ML-DD-r2SCANH with spin-orbit coupling predicts that Ra4Ba2Hf5TiO18 in Amm2 has an estimated electronic band gap of 5.18 eV.

ML-GW (G0W0 from r2SCAN) gives Ba2FeTaO6 in Fm-3m an estimated electronic band gap of 3.12 eV.